Estimates from a network trained on simulations for materials that may not exist (not simulated directly):

ML-HSE06 with spin–orbit coupling run on junction between Hg0.4375Zn0.1875Mg0.375S and In0.125Al0.3125Ga0.5625As0.6875P0.3125, strained to ZnSe (001) (remark: this method failed a lab check) finished: conduction-band edge of In0.125Al0.3125Ga0.5625As0.6875P0.3125 above that of Hg0.4375Zn0.1875Mg0.375S = 0.95 eV